According to ML-r2SCAN with HSE06's shift, non-crystalline (Si$_{0.76}$Zr$_{0.17}$Ti$_{0.07}$)O$_2$ (remark: a learned potential made the glass; this method failed a lab check) has an estimated optical band gap E$_g$ from the Tauc plot of 5.2 eV.